Estimates, from a fitted model

# ML-estimated highest zone-centre phonon frequency [cm⁻¹]; ML-estimated Young's modulus [GPa]
Cs2PtF4 = 513, 24.5
RbZnI<sub>3</sub> = 189, 15.5
Al<sub>2</sub>NiS<sub>4</sub> = 517, 76
NiGa<sub>2</sub>Se<sub>4</sub> = 309, 54
Na<sub>2</sub>H<sub>4</sub>V<sub>0.1</sub>Pt<sub>0.9</sub> = 1934, 32.8
TmTaO<sub>4</sub> (thulium tantalate) = 819, 193
Fe<sub>0.26</sub>Mg<sub>0.74</sub>S = 355, 103
Li<sub>2</sub>Re<sub>2</sub>HgS<sub>9</sub> = 510, 35.8